Machine-learning estimates, not calculations

4H-SiC, Pt–H defect pair (Pt$_\text{Si}$–H$_\text{i}$); surrogate HSE06; E$_b$ ((Pt$_\text{Si}$–H$_\text{i}$)$^{0}$ formed from Pt$_\text{Si}^{1-}$ + H$_\text{i}^{1+}$, energy released on pairing): 1.78 eV
monoclinic HfO$_2$, Sc$_\text{i}$ migration, q=+3; ML-estimated HSE06; migration barrier: 2.51 eV
sapphire (Al$_2$O$_3$), Hf–Sn defect pair (Hf$_\text{Al}$–Sn$_\text{Al}$); surrogate HSE06; E$_b$ (p-type limit, E$_F$ = E$_v$, energy released on pairing): -0.41 eV
hexagonal GaN, K–H defect pair (K$_\text{Ga}$–H$_\text{i}$); ML-HSE06; E$_b$ ((K$_\text{Ga}$–H$_\text{i}$)$^{1+}$ formed from K$_\text{Ga}^{0}$ + H$_\text{i}^{1+}$, energy released on pairing): 1.43 eV
β-Ga$_2$O$_3$, Fe–Ta defect pair (Fe$_\text{Ga}$–Ta$_\text{Ga}$); ML-estimated HSE06; E$_b$ ((Fe$_\text{Ga}$–Ta$_\text{Ga}$)$^{2+}$ formed from Fe$_\text{Ga}^{0}$ + Ta$_\text{Ga}^{2+}$, energy released on pairing): 0.09 eV
quartz (SiO$_2$) (space group #154), P–Cu defect pair (P$_\text{Si}$–Cu$_\text{i}$); surrogate HSE06; E$_b$ (E$_F$ = E$_v$ + E$_g$/2, energy released on pairing): -1.2 eV
monoclinic ordered Hf$_{0.5}$Zr$_{0.5}$O$_2$ (space group #7), S–vacancy defect pair (S$_\text{O}$–V$_\text{Zr}$), modeled as an ordered alloy; ML-estimated HSE06 (remark: shallow levels aren't counted); (2-/0) defect level above the top of the valence band: 2.68 eV
monoclinic InGaZnO$_4$ (space group #10), Hf–In defect pair (Hf$_\text{Zn}$–In$_\text{i}$), modeled as an ordered alloy; estimated HSE06 (remark: shallow levels aren't counted); (2+/3+) defect level above the top of the valence band: 2.69 eV
α-quartz GeO$_2$ (space group #152), Fe–H defect pair (Fe$_\text{i}$–H$_\text{i}$); estimated HSE06; E$_b$ (neutral pair from neutral constituents, energy released on pairing): 1.12 eV
h-BN (space group P63/mmc), vacancy of N next to interstitial Ni; estimated HSE06 (remark: shallow levels aren't counted); (0/1+) defect level above the top of the valence band: 2.73 eV